crystal  method  remark  result
amorphous 73.4SiO₂-24.1Al₂O₃-2.5Ta₂O₅ (mol%)  ML-DFT-HSE06  a learned potential made the glass  estimated gap with tail states 5.61 eV
amorphous Ge34Ga13Se53  ML-DFT-HSE06  a learned potential made the glass  estimated gap without tail states 2.03 eV